Neither calculated nor measured, every value below is a machine-learned model's estimate of what the named method would find. Some random noise has been added.

Question: For interstitial Au next to interstitial C in zinc-blende SiGe (F-43m, an ordered alloy), what is the association energy (neutral pair from neutral constituents, isolated defects minus complex) in ML-estimated HSE06? Answer: 1.1 eV.
The ML-estimated r2SCAN functional places the dopant segregation energy for the Ag interstitial in the interfacial region of Ta/Ge (111) (remark: an idealized interface) at -1.26 eV.
For a Li–Te defect pair (Li_i–Te_O) in theta-Al2O3, the binding energy (positive if they attract) (between neutral defects) at the ML-estimated HSE06 level of theory is about -0.6 eV.
Note that the ML-estimated HSE06 pairing energy (isolated defects minus complex) for neutral defects for a complex of a molybdenum substitutional on tungsten and a platinum substitutional on tungsten (Mo_W–Pt_W) in 2H-WSe2 (P6_3/mmc) is 0.4 eV.
The binding energy of the complex (positive = bound) for neutral pair from neutral constituents that ML-estimated HSE06 assigns to an As_N-Ge_Ga pair in gallium nitride is 0.3 eV.
The table lists the ML-estimated HSE06 pair binding energy (neutral defects, positive = bound) for a silver interstitial neighboring a substitutional vanadium dopant in germanium (Ge) as 0.75 eV.
Here the complex binding energy (positive = bound) for neutral pair from neutral constituents for substitutional Bi on the O site complexed with substitutional La on the Zn site in wurtzite ZnO is given by ML-estimated HSE06 as about 0.33 eV.
Next is a Ti–Si defect pair (Ti<sub>i</sub>–Si<sub>N</sub>) in GaN, where ML-estimated HSE06 puts the complex binding energy (neutral pair from neutral constituents, isolated defects minus complex) at about 3.8 eV.
The short answer is that the ML-estimated r2SCAN interface segregation energy for one Nb atom in an interstitial position at the interface between Ir2Si and Ge (111) (remark: an idealized interface) is -3.2 eV.
System: Mo (110) on HfO2 (100) (polar orthorhombic hafnia structure) with F at 5.3 atoms per nm² between them (remark: not checked against measurements); functional: ML-estimated r2SCAN; relaxed separation work (lower of the values for leaving the impurity on the film or on the substrate): about 1.8 J m⁻².
Modelling the Li_{i}-Cd_{In} associate in indium(III) phosphide (InP) with ML-estimated HSE06, one finds that the E_bind for neutral defects (energy cost of separating the pair) is about 1.9 eV.
Here the relaxed work of separation (impurity left on the energetically preferred surface) for Mo (110) bonded to LaOCl (001) (matlockite type) with O at a dose of 1.1e15 cm^-2 in between (remark: not checked against measurements) is given by ML-estimated r2SCAN as 0.0 J m⁻².
